Sc7SiS5 (space group Cmcm) was studied in ML-hybrid DFT (HSE06), where its predicted E<sub>gap</sub> equals 0.00 eV.

Within ML-r2SCAN with HSE06 band edges, Se on the Al site in Al<sub>2</sub>SnSe (space group I-42d) (optimal growth conditions for forming the defect) (remark: further charges may be stable) is found to have a defect formation energy E^f for a mid-gap Fermi level of 2.75 eV.

The (111) surface of Hf3Zr5P2 (space group Cm) was studied in ML-DFT (r2SCAN), where its specific surface energy equals 1.90 J/m2.

La<sub>4</sub>Ti<sub>3</sub>O<sub>12</sub>(01-12) with a MgF<sub>2</sub>(101) overlayer was studied in ML-r2SCAN+rVV10 with HSE06 band edges, where its band offset VBM(MgF<sub>2</sub>) − VBM(La<sub>4</sub>Ti<sub>3</sub>O<sub>12</sub>) equals -2.87 eV.

A neutral Te vacancy in Ba<sub>7</sub>ZnCu<sub>7</sub>Si<sub>4</sub>Te<sub>9</sub> (space group P2<sub>1</sub>/m) (Te-rich chemical potentials) was studied in ML-r2SCAN+rVV10, where its formation energy E<sub>f</sub> equals 3.35 eV.

an In<sub>0.3125</sub>Ga<sub>0.6875</sub>As<sub>0.875</sub>P<sub>0.125</sub>/In<sub>0.875</sub>Ga<sub>0.125</sub>P<sub>0.4375</sub>Sb<sub>0.5625</sub> heterostructure on InP(001) was studied in ML-HSE06 + SOC (remark: this method failed a lab check), where its band offset CBM(In<sub>0.875</sub>Ga<sub>0.125</sub>P<sub>0.4375</sub>Sb<sub>0.5625</sub>) − CBM(In<sub>0.3125</sub>Ga<sub>0.6875</sub>As<sub>0.875</sub>P<sub>0.125</sub>) equals 0.27 eV.

Within ML-DFT (r2SCAN), Sc<sub>3</sub>MgAg<sub>4</sub> (space group Fmmm) is found to have an α<sub>V</sub>/3 at room temperature of 15.0 ppm/°C.

the RuAl(110)/Zr-terminated SrZrO<sub>3</sub>(010) interface was studied in ML-r2SCAN+rVV10 with HSE06 band edges, where its barrier height Φ<sub>Bn</sub> equals 2.04 eV.

Within ML-DFT (r2SCAN), a neutral Cu vacancy in Co<sub>2</sub>Cu<sub>8</sub>Au (space group C2/m) (Cu-rich chemical potentials) is found to have a formation energy E<sub>f</sub> of 0.96 eV.

1L WSSe (Se side down) in contact with Au(111) was studied in ML-r2SCAN+rVV10, where its unrelaxed W<sub>sep</sub> equals 0.60 J/m2.

Within ML-r2SCAN with HSE06's shift, a-ZrLaON (30 at.% Zr, 7.5 at.% La, 45 at.% O and 17.5 at.% N) (remark: a learned potential made the glass; this method failed a lab check) is found to have a predicted Tauc bandgap E<sub>g</sub> of 3.41 eV.

Ni4B3 on β-Ga2O3(100) was studied in ML-r2SCAN with HSE06 band edges (remark: this method failed a lab check), where its barrier height Φ<sub>Bn</sub> equals 0.32 eV.

Within ML-DFT (r2SCAN), Rb<sub>2</sub>AgYF<sub>6</sub> (space group P2<sub>1</sub>/c) is found to have a conduction-band effective mass of 0.60 mₑ.

Within ML-DFT (r2SCAN), Zr–La–B metallic glass (74 at.% Zr, 16 at.% La and 10 at.% B) (remark: a learned potential made the glass) is found to have an energy of formation of 0.07 eV/atom.

Within ML-r2SCAN+rVV10, the TiN(001)/MgGa<sub>2</sub>O<sub>4</sub>(001) interface (remark: this method failed a lab check) is found to have a work of separation of 1.25 J/m2.

YbAg<sub>3</sub>Fe (space group Cm) was studied in ML-DFT (r2SCAN), where its plasma frequency ω<sub>p</sub> equals 3.41 eV.

Within ML-DFT (r2SCAN), Hf<sub>3</sub>C<sub>2</sub>Se (space group P6<sub>3</sub>/mmc) is found to have a plasma frequency ω<sub>p</sub> of 3.09 eV.

VIr3 on InP(001) was studied in ML-DFT (r2SCAN), where its interfacial energy equals 0.84 J/m2.

amorphous Sb78Ti22 oxide was studied in ML-DFT (r2SCAN) (remark: a learned potential made the glass), where its ΔE<sub>f</sub> equals -1.98 eV/atom.

Within ML-DFT-PBEsol, Mn<sub>3</sub>Ga<sub>4</sub>Pt<sub>3</sub>Rh<sub>6</sub>(100) (space group Cm) is found to have a work function Φ of 4.68 eV.

K<sub>3</sub>Au<sub>4</sub>Mg<sub>4</sub> (space group Pbam) was studied in ML-DFT (r2SCAN), where its predicted E<sub>gap</sub> equals 0.00 eV.

Within ML-r2SCAN+U, Mg<sub>2</sub>Zn<sub>3</sub>Co<sub>8</sub>Sn<sub>3</sub>F<sub>32</sub> (space group P-6) is found to have a shear modulus of elasticity of 29.4 GPa.

Within ML-r2SCAN+U, In<sub>7</sub>(PO<sub>4</sub>)<sub>6</sub>(1-21) (space group P-1) (from the bulk band edges) is found to have a valence band maximum below the vacuum level of 6.00 eV.

pseudobrookite Sc<sub>2</sub>TiO<sub>5</sub> was studied in ML-DFT (r2SCAN), where its high-frequency dielectric constant ε<sub>∞</sub> (r2SCAN) equals 4.44.